Estimated by a model fitted to DFT

When Fm-3m Co2MnSi(111) on R-3m NaLuS2(0001) is calculated with ML-predicted r2SCAN+rVV10 (remark: this method failed a lab check: work of separation), the work of separation is 1.01 J/m².
We ran ML-predicted r2SCAN+rVV10 on Pnma TiSi(001) on P21/c Ba2TiO4(001) (remark: this method failed a lab check: work of separation) and found that its work of separation is 1.09 J/m².
We ran ML-predicted r2SCAN+rVV10 on calcium tungstate (112)/xenon(111) and found that its work of separation is 0.17 J/m².
When niobium(111)/ruthenium dioxide (100) is calculated with ML-predicted r2SCAN+rVV10, the work of separation is 5.23 J/m².
When bismuth(01-12)/FeAl6(001) is calculated with ML-predicted r2SCAN+rVV10, the work of separation is 1.27 J/m².
When titanium diselenide (0001)/ruthenium dioxide (101) is calculated with ML-predicted r2SCAN+rVV10, the work of separation is 0.37 J/m².
When TmTl(110)/scandium tantalate (110) is calculated with ML-predicted r2SCAN+rVV10 (remark: this method failed a lab check: work of separation), the work of separation is 1.8 J/m².
When tetragonal barium titanate (100)/potassium magnesium hydride (100) is calculated with ML-predicted r2SCAN+rVV10, the work of separation is 0.96 J/m².
When niobium diboride (10-11)/zinc metagermanate (0001) is calculated with ML-predicted r2SCAN+rVV10 (remark: this method failed a lab check: work of separation), the work of separation is 1.13 J/m².
When trigonal silicon nitride (10-10)/platinum diphosphide (110) is calculated with ML-predicted r2SCAN+rVV10, the work of separation is 1.92 J/m².
We ran ML-predicted r2SCAN+rVV10 on vanadium diboride (10-12)/barium zincate (01-12) (remark: this method failed a lab check: work of separation) and found that its work of separation is 2.17 J/m².
When yttrium fluorosulfide (10-10)/strontium nitride bromide (10-14) is calculated with ML-predicted r2SCAN+rVV10, the work of separation is 0.52 J/m².